SrNiCuGe in R3m by ML-r²SCAN → imaginary part of the dielectric constant due to interband transitions at 2 eV 8.8
Pt₃Sn₈Ge in P3m1 by ML-r²SCAN → imaginary part of the dielectric constant due to interband transitions at 2 eV 29.7
Ni6ZnGa5 in Cmmm by ML-r²SCAN → imaginary part of the dielectric constant due to interband transitions at 2 eV 8.7
In2PdSn in I4/mmm by ML-r²SCAN → imaginary part of the dielectric constant due to interband transitions at 2 eV 22.9